Machine-learning estimates, not calculations

SrSn(111) (Cmcm) covered by Ti3AlN(100) (Pm-3m); ML-estimated r2SCAN+rVV10; work of separation 1.58 J/m²